Compound & Symmetry & Functional & Daylight transmission at 10 nm thickness [%] \\
\hline
Zr4BiSbAs2 & P-6m2 & ML-DFT (r2SCAN) & 27 \\
La2YCIn & P-1 & ML-DFT (r2SCAN) & 27 \\
Ag8Ga & I4/mmm & ML-DFT (r2SCAN) & 46 \\
Sc3Ti20BiO16 & P3 & ML-DFT (r2SCAN) & 27 \\
HfRh2Ni & Fm-3m & ML-DFT (r2SCAN) & 24 \\
VInNiIr & Pmmm & ML-DFT (r2SCAN) & 18 \\
TiNbCP & P-3m1 & ML-DFT (r2SCAN) & 24 \\
SrGa3Al & I4mm & ML-DFT (r2SCAN) & 15 \\